Estimates, from a fitted model

# ML-estimated energy gap [eV]; ML-estimated Young's modulus [GPa]; ML-estimated Debye temperature [kelvin]; ML-estimated melting point [K]
TbCuTe2N8 2.13 46 240 808
ZnCdGe<sub>2</sub>As<sub>4</sub> 0.86 90 280 1008
BaCu(ClO<sub>3</sub>)<sub>4</sub> 3.14 28 230 532
ordered Mg<sub>0.5</sub>Hg<sub>0.5</sub>F<sub>2</sub> 5.46 73 290 1011
SrMo<sub>2</sub>O<sub>7</sub> 3.75 59 300 1178
Cd6InTe10 1.03 34 150 1005
CsSbB<sub>2</sub>O<sub>6</sub> 4.31 90 370 1360
CeCs<sub>2</sub>Si<sub>2</sub>S<sub>7</sub> 2.71 33 210 1283
InAs<sub>0.25</sub>Sb<sub>0.75</sub> 0.13 58 210 871
Y<sub>2</sub>HfSe<sub>5</sub> 0.91 90 250 1815
SrSe<sub>3</sub>F 1.74 40 200 859
BaBi2Te2O8 3.11 60 230 1191
Sr1.96Ca0.04CdP2 1.69 72 280 1476
KCu<sub>3</sub>Sn<sub>2</sub>O<sub>6</sub> (C2/c, #15) 2.12 90 330 1386
Cs<sub>2</sub>Cd<sub>3</sub>PtI<sub>12</sub> 2.19 15 99 658
Li<sub>2</sub>Ga<sub>2</sub>GeTe<sub>0.08</sub>S<sub>5.92</sub> 3.48 52 310 1099
KGdZnO<sub>3</sub> 4.39 110 360 1710
La<sub>0.03</sub>Cd<sub>0.97</sub>O 2.62 120 340 1620
Na2Cd0.06Zn1.94Se3 2.72 43 230 1139
La<sub>0.43</sub>Ti<sub>3</sub>Bi<sub>3.57</sub>O<sub>12</sub> 3.57 130 350 1404
Ba<sub>0.98</sub>La<sub>0.02</sub>SnO<sub>3</sub> 3.40 240 510 2098
Cu<sub>0.9</sub>Li<sub>0.1</sub>In<sub>2</sub>Se<sub>4</sub> 1.06 43 190 1160
Cs<sub>3</sub>In<sub>0.83</sub>Sb<sub>1.17</sub>Cl<sub>9</sub> 3.09 20 160 812
ZnSe<sub>0.88</sub>F<sub>0.12</sub> 2.44 71 260 1525